Surrogate-model predictions

formula  space group  system  method  remark  result
sapphire (Al2O3)  -  1NN complex of the As-on-O substitution with Si at a site normally held by Al  ML-estimated HSE06  -  neutral complex dissociation energy 5.22 eV
wurtzite ZnO  -  one P atom in place of a host Zn atom in the first coordination shell of a single F atom replacing O  ML-HSE06  -  complex binding energy for total charge +2 -0.26 eV
α-quartz SiO2  -  interstitial H next to an extra, interstitial Li atom  ML-estimated HSE06  -  binding energy of the +2 complex -1.15 eV
SiGe  -  Bi interstitial [-1], ordered zinc-blende  ML-predicted HSE06  -  migration enthalpy 1.43 eV
monoclinic ZrO2  -  nearest-neighbour pair of an interstitial Li atom and an interstitial C atom  ML-HSE06  -  binding energy for E_F pinned at the conduction band's bottom 0.7 eV
C  Fd-3m  In substituting for C adjacent to a single N interstitial  ML-predicted HSE06  -  association energy for In_C(+1) + N_i(+1) → In_C–N_i(+2) 1.92 eV
β-Si3N4  -  nearest-neighbour configuration of the Be_Si substitutional defect and the Zr-on-Si substitution  ML-estimated HSE06  shallow levels aren't counted  transition level below conduction band (-2/-3) 0.12 eV
monoclinic HfO2  -  Na on the Hf sublattice with a single Br atom replacing O as its nearest neighbour  ML-HSE06  -  binding energy (attraction positive) for Br_O(+1) + Na_Hf(-1) → Br_O–Na_Hf(0) 2.18 eV
anatase TiO2  -  Ge on Ti's site next to Ge on Ti's site  ML-estimated HSE06  -  association energy for Ge_Ti(0) + Ge_Ti(0) → Ge_Ti–Ge_Ti(0) 0.07 eV
bixbyite In2O3  -  nearest-neighbour pair of the Te_O substitutional defect and W substituting for In  ML-estimated HSE06  shallow levels aren't counted  position of the +5/+3 level above the VBM 0.53 eV
rock-salt MgO  -  La_Mg-Li_Mg complex  ML-estimated HSE06  -  binding energy associated with La_Mg(+1) + Li_Mg(0) → La_Mg–Li_Mg(+1) 0.31 eV
TiN  -  As substituting Ti and migrating via a Ti vacancy, rock-salt  ML-estimated r2SCAN  -  migration barrier 3.35 eV
rhombohedral LaAlO3  -  Y on the Al sublattice paired with the C_Al substitutional defect at nearest-neighbour distance  ML-HSE06  shallow levels aren't counted  +3/+2 charge-state transition energy above the VBM 0.2 eV
diamond cubic Si  Fd-3m  Mg_Si-N_i pair  ML-HSE06  -  energy lowering upon pairing, Mg_Si(-1) + N_i(+1) → Mg_Si–N_i(0) 1.85 eV
cubic CaF2  -  first-neighbour pair formed by the B-on-Ca substitution and the Cd_Ca substitutional defect  estimated HSE06  shallow levels aren't counted  E(+3/+2) − E_VBM 0.37 eV
zinc-blende InP  F-43m  Be_In-Ga_P complex  surrogate HSE06  shallow levels aren't counted  location of ε(0/-1) above the valence band edge 0.95 eV
GaN  P63mc  -2 state of Zr_Ga + V_Ga complex, wurtzite  ML-HSE06  -  migration barrier 2.47 eV
bixbyite Sc2O3  -  nearest-neighbor pair of a K interstitial and Ge in place of one Sc atom  ML-HSE06  -  binding energy of the pair in charge state -2 1.56 eV
Ga2O3  C2/m  diffusing Bi interstitials with charge +3, β-phase  ML-estimated r2SCAN  -  migration barrier 1.33 eV
crystalline InGaZnO4, with Ga and Zn ordered in rows  -  complex of a single B atom replacing Zn and Ga at a site normally held by Zn at nearest-neighbour separation  ML-estimated HSE06  -  binding energy of the pair in charge state +2 -0.24 eV
Hf0.5Zr0.5O2 in hafnia's polar orthorhombic form, with Hf and Zr in alternate (001) planes  -  Ta_Hf-Ti_Hf complex  estimated HSE06  -  binding energy with pair and constituents neutral 1.22 eV
rutile GeO2  -  O occupying one Ge site immediately neighbouring the Te_O substitutional defect  ML-estimated HSE06  shallow levels aren't counted  energy of the -1/-2 transition below the conduction band bottom 0.46 eV
ZnS  F-43m  +1 state of mobile interstitial Mo, zinc-blende  ML-r2SCAN  -  kinetic barrier to long-range diffusion 1 eV
bixbyite Y2O3  -  Al_Y substitutional defect next to Mn substituting for Y  ML-predicted HSE06  shallow levels aren't counted  -1/-2 ionization level above the VBM 5.24 eV